Properties predicted by machine learning:

## Sr3YTi2Fe2O12 (C2/m)
ML-r²SCAN+U results
remark: without LO-TO splitting
top zone-centre optical mode: 768 cm-1

## zinc iron oxide ZnFeO3 (P-1, #2)
ML-r²SCAN results
remark: without LO-TO splitting
top zone-centre optical mode: 690 cm-1

## Nb3Ga2 (I4/mmm)
ML-r²SCAN results
remark: without LO-TO splitting
top zone-centre optical mode: 278 cm-1

## Mg3Te2Se (Cmc21, #36)
ML-r²SCAN+rVV10 results
remark: without LO-TO splitting
top zone-centre optical mode: 291 cm-1